Surrogate-model predictions (not first-principles results):

ML-r2SCAN run on KTlGa₂F₈ [No. 82] finished: E_coh (SOC) = 4.0 eV per atom
ML-r2SCAN run on Zr3Al10Bi2Pd16Pt6 [P-62m] finished: energy of the lowest-lying plasmon = 15 eV